LaInSe₂(111) surface [Fd3̄m] (from the bulk band edges) was studied in ML-r2SCAN+rVV10, where its ionization energy equals 4.0 eV.
Within ML-HSE06, the (0001) surface of ZrP2O6Cl2 [P-3m1] (from the bulk band edges) is found to have an ionization energy of 8.6 eV.
The (310) surface of Li2BaI4 [I422] (from the bulk band edges) was studied in ML-HSE06, where its ionization energy equals 6.7 eV.
Sc₃In₃BiSbO₁₂(100) surface [P2₁/m] (from the bulk band edges) was studied in ML-HSE06, where its ionization energy equals 5.6 eV.
Within ML-r2SCAN+rVV10, Ag₂MgGeTe₂Se₂(001) surface [C2] (from the bulk band edges) is found to have an ionization energy of 5.4 eV.
Within ML-r2SCAN+U, LuSiO₄(221̄) surface [P2/c] (from the bulk band edges) is found to have an ionization energy of 7.3 eV.
Ca₄In₆O₁₃(010) surface [Iba2] (from the bulk band edges) was studied in ML-r2SCAN, where its ionization energy equals 6.0 eV.
Ge₂Se₅(100) surface [I4₁cd] (from the bulk band edges) was studied in ML-HSE06, where its ionization energy equals 6.2 eV.
Within ML-HSE06, the (011) surface of ZnWSeO6 [P21212] (from the bulk band edges) is found to have an ionization energy of 8.5 eV.
Within ML-HSE06, Sr₂Sn(010) surface [Pnma] (from the bulk band edges) is found to have an ionization energy of 2.9 eV.
Ca₃InP₃(101) surface [Pnma] (from the bulk band edges) was studied in ML-HSE06, where its ionization energy equals 3.2 eV.
A (102̄)-oriented surface of Pb₂Ir(PO₄)(P₂O₇) [P2₁/c] (from the bulk band edges) was studied in ML-r2SCAN+U, where its ionization energy equals 6.0 eV.
Within ML-r2SCAN+U, the (10-1) surface of CuMgAs2O7 [P21/c] (from the bulk band edges) is found to have an ionization energy of 7.7 eV.
Within ML-r2SCAN+rVV10, ZrO₃(001) surface [Cmcm] (from the bulk band edges) is found to have an ionization energy of 7.2 eV.
Within ML-r2SCAN, BaNb₂O₆(001) surface [C2/c] (from the bulk band edges) is found to have an ionization energy of 6.6 eV.
SrCuP₂O₇(001) surface [P1̄] (from the bulk band edges) was studied in ML-r2SCAN, where its ionization energy equals 6.6 eV.